Output of a DFT surrogate for known or invented materials (not calculations):

When Mo₂NaO₅ in C2/m is calculated with ML-r2SCAN, the estimated band gap is 0.00 eV.
When a neutral vacant In site (VIn) in In₂Nb in P4/mmm (at the In-rich extreme) is calculated with ML-r2SCAN, the formation energy is 1.53 eV.
When C₁₉H₁₈OSe in P1̄ is calculated with ML-r2SCAN+rVV10, the formation energy is -0.04 eV/atom.
When zinc-blende ZnTe(110) on CuLa(112̄) [C2/m] is calculated with ML-r2SCAN+rVV10 (remark: this method failed a lab check), the work of separation is 1.59 J/m².
We ran ML-r2SCAN on CdMgLa₂S₅ in Cmc2₁ and found that its mean electron effective mass is 0.74 m_e.
We ran ML-r2SCAN+rVV10 on double-layer V₂I (remark: this method failed a lab check) and found that its work of separation is 0.348 J/m².
When interstitial O (Oᵢ) in LaC₂AtO₆ in C2/c is calculated with ML-HSE06 (remark: further charges may be stable), the transition level above valence band (+1/0) is 0.78 eV.
We ran ML-r2SCAN on MnLaCaN₄ in P2₁/m and found that its hole mass is 2.70 m_e.
We ran ML-r2SCAN+rVV10 on Ag₃NbNa₂Cs₉Se₉ in P2₁/c and found that its hole mass is 12.8 m_e.
We ran ML-r2SCAN+rVV10 with HSE06 band edges on Pnma Sr2Si(001) on Pnma LaScO3(001) and found that its valence offset (film less substrate) is 3.90 eV.
When the (100) surface of Tb5GeSi2 in I4/mcm is calculated with ML-r2SCAN, the adsorption energy of H by r2SCAN is -1.17 eV.
We ran ML-r2SCAN+rVV10 on Ta2MnS3O3 in C2/m and found that its shear modulus is 37.6 GPa.
We ran ML-r2SCAN on GaZrCu₂ in Fm3̄m and found that its bulk modulus is 142 GPa.
We ran ML-r2SCAN on InZn₂CuO₄ in P2/c and found that its static dielectric constant is 9.9.
We ran ML-r2SCAN+U on CuSc2AsO6 in R3 and found that its bulk modulus is 158 GPa.
We ran ML-r2SCAN+rVV10 with HSE06 band edges on C2/c ZnSiO3(110) on F-43m BN(110) and found that its valence offset (film less substrate) is -1.46 eV.
We ran ML-r2SCAN+rVV10 on a (101) slab of Mn₃BaO₆ in P2₁/c and found that its ionization energy is 4.03 eV.
We ran ML-r2SCAN on PaLiSr₄Se₂S₅ in C2/m and found that its static dielectric constant is 13.8.
We ran ML-r2SCAN on the Al₂O₃/CdSi interface (remark: a learned potential made the glass) and found that its unrelaxed work of separation is 0.85 J/m².
When SbNiO3 in P63/mmc is calculated with ML-r2SCAN+U, the bulk modulus is 158 GPa.
When NiKRb₂F₆ in I4/mmm is calculated with ML-r2SCAN+U (remark: without LO-TO splitting), the highest zone-center phonon frequency is 611 cm-1.
When tetragonal SnO₂(100) on Sb₂Se₃O₁₀(110) [C2/c] is calculated with ML-r2SCAN+rVV10 with HSE06 band edges, the valence offset (film less substrate) is -0.87 eV.
We ran ML-r2SCAN on the Ni₃B/ZnSe(001) interface and found that its interface energy is 1.54 J/m².
When InAs0.5P0.5/In0.6875Ga0.3125P on AlAs0.9375Sb0.0625(001) is calculated with ML-HSE06 + SOC (remark: this method failed a lab check), the electron barrier from the first layer into the second is 0.35 eV.